ML estimates for known or invented materials (not simulated directly)

Q: What does ML-r2SCAN+U and HSE06 give for ordered CrIn0.125Ga0.875O3 (Pm)?
A: The position of the strongest infrared absorption band is 506 1/cm.